Formula, Space group, Theory, Heat of formation with spin-orbit effects included [eV per atom]
Y6AuTe3Ge2, C2/m, ML-r²SCAN+rVV10, -1.33
Nb₃V₅Pt₄B₈, "Pm, #6", ML-r2SCAN, -0.74
Ag₂IrF₆, "C2/c, #15", ML-r²SCAN+rVV10, -1.53
O6H16I2N2Pt, C2/c, ML-r²SCAN+rVV10, -0.77
HfMnRuAs, "F4̄3m, #216", ML-r2SCAN, -0.36
SrMgPt₂In, "I4̄m2, #119", ML-r2SCAN, -0.80
AuSn₂InS₃, "P6̄m2, #187", ML-r²SCAN+rVV10, -0.39
Nb14WIn, P4/mmm, ML-r2SCAN, 0.01
LaNd₄UO₁₁, "Amm2, #38", ML-r2SCAN, -3.61
Hf₂Ti₅Au, "Pbam, #55", ML-r2SCAN, -0.11
CeZnPN, "R3̄m, #166", ML-r2SCAN, -1.19
Zr₄Sn(PO₄)₆, "R3̄, #148", ML-r2SCAN, -2.90
Sr₆GaAu, "R3̄, #148", ML-r2SCAN, -0.30
CaScS2F, P4/nmm, ML-r2SCAN, -2.75
RbTlReTcS₄, "Fddd, #70", ML-r²SCAN+rVV10, -0.70
TiPt₉Zn₂, "P4/mmm, #123", ML-r2SCAN, -0.57
CaAl₅SiHO₁₁, "P3, #143", ML-r2SCAN, -3.11
Ra3TlAg2P3S12, P21/m, ML-r²SCAN+rVV10, -1.03
TbFe₈Al₄, "I4/mmm, #139", ML-r2SCAN, -0.18
Ce4Hf7ZrBr44, C2/c, ML-r2SCAN, -1.77
Y₂O₂Se, "R3m, #160", ML-r2SCAN, -3.37
Mg₆Al₁₄Fe₇Rh, "C2/m, #12", ML-r2SCAN, -0.15
KAl₁₂PtRh₂, "Imm2, #44", ML-r2SCAN, -0.50
Zr₆RuAg, "Pm3̄, #200", ML-r2SCAN, -0.13